Estimates, from a fitted model

Columns: ML-estimated band-gap energy [electron volts]; ML-estimated Debye temperature [K]; ML-estimated modulus of compression [GPa]; ML-estimated total thermal conductivity [W/(m K)]
Li2HgO2: 3.3 260 53 4.37
Na2ZnSn1.97Si0.03S6: 2.9 212 23.4 1.24
Zn0.97Fe0.03F2: 7.2 416 106 5.7
NaSb(AsS3)2: 2.0 203 21.0 0.84
Mg0.88Mn0.12SiN2: 4.3 822 182 13.4
Tl4Sn5Cr8Se24: 0.64 196 41.7 1.05
Cs0.1Rb0.9SnI3: 1.6 115 13.3 0.320
LiWBr6: 1.2 131 13.0 1.06
Cd0.1Hg0.9Te: 0.15 138 43.6 0.93
SrTeS3: 2.0 226 32.1 0.88
KSnS3: 2.2 211 21.9 1.40
W0.2Te1.8P2O9: 3.1 367 48.9 2.68
triclinic Sn2H3CuPO3Cl2 (P-1, No. 2): 2.2 230 23.8 1.14
As2Te0.9S2.1: 1.6 193 18.5 1.13
Rb3Ta2Te11As: 0.8 133 17.8 0.55
RhSe9: 1.3 179 22.3 1.50
Ba2As0.9Hg0.1SbSe5: 1.4 187 33.0 0.448
Cs2Cd3Se4: 2.7 148 22.7 0.65
Br3C2CuN: 2.6 148 11.1 1.29
monoclinic BaH2N2O7 (C2/c, No. 15): 4.5 255 27.4 1.36
Al4SnC4: 1.9 622 151 10.2
BiOBr0.21I0.79: 1.7 151 39.1 0.87
Be0.28Hg0.72Te: 0.65 159 45.3 0.92
orthorhombic RbInTi2O6 (Pnma, No. 62): 3.3 452 104 2.23
KAlTe2: 2.7 172 20.0 1.21
ZnAl2Cl8: 6.6 179 11.0 0.96
NiCuGe2O6: 3.2 433 93 5.4
trigonal NaLiMgS2 (P-3m1, No. 164): 4.3 422 43.9 2.87
TlAg3GeS4: 1.9 164 37.2 0.218
Y6In2GePbSe15: 1.6 228 56 0.65
CoBr2.4Cl0.6: 1.9 145 15.7 1.19
K2BaGeS4: 3.8 225 26.5 1.24